Properties predicted by machine learning (not calculations).

| formula | space group | functional | result |
|---|---|---|---|
| CdMg7Se8 | F-43m | ML-r²SCAN | vibrational free energy F_vib at T = 298 K -21 meV atom⁻¹ |
| Ba2Ca3Bi3B3N11 | P4/nmm | ML-r²SCAN | root-mean-square Fermi velocity 2.96 ×10⁵ m/s |
| La2YCu | P4mm | ML-r²SCAN | root-mean-square Fermi velocity 3.63 ×10⁵ m/s |
| VH2F3 | P63/mmc | ML-HSE06 | predicted lowest direct energy gap with spin–orbit effects 3.94 eV |